Surrogate-model predictions for real and hypothetical materials (not first-principles results)

| Formula | Symmetry | Method | Imaginary part of the interband dielectric function at 1.25 eV |
|---|---|---|---|
| tetragonal Sr2Au4Co3Sb | P-4m2 | ML-DFT (r2SCAN) | 29.8 |